Output of a DFT surrogate for materials that may not exist (not calculations)

crystal & space group & case & method & result \\
\hline
ScAl5Si & P4/mmm & (112) surface & ML-RPBE & DFT-RPBE adsorption energy E$_{ads}$ of O -1.70 eV \\
(110)-oriented tetragonal AlCoSi surface & I4mm, #107 & - & ML-RPBE & CO adsorption energy using the revised PBE functional of Hammer, Hansen and Nørskov -1.37 eV \\